# Properties predicted by machine learning for possibly hypothetical materials (not first-principles results)

We ran ML-r²SCAN on MgPdZr5 (space group P4/mmm) and found that its interband contribution to ε2 at 1.25 eV is 37.5.
When Al8Zn8Cu8AgPd (space group P3m1) is calculated with ML-r²SCAN, the interband contribution to ε2 at 1.25 eV is 20.3.
When MgNi4Ge2Bi2 (space group P-3m1) is calculated with ML-r²SCAN, the interband contribution to ε2 at 1.25 eV is 24.6.
We ran ML-r²SCAN on SrPd4B4 (space group I4/m) and found that its interband contribution to ε2 at 1.25 eV is 25.7.
When BaAg12 (space group I4/mmm) is calculated with ML-r²SCAN, the interband contribution to ε2 at 1.25 eV is 25.5.
When LaRhSe4 (space group P2/m) is calculated with ML-r²SCAN+rVV10, the interband contribution to ε2 at 1.25 eV is 9.6.
We ran ML-r²SCAN+rVV10 on CaLaBi2Pd2Pt2 (space group Cmcm) and found that its interband contribution to ε2 at 1.25 eV is 24.4.
When Al2Ag6Ge (space group P4/mmm) is calculated with ML-r²SCAN, the interband contribution to ε2 at 1.25 eV is 28.1.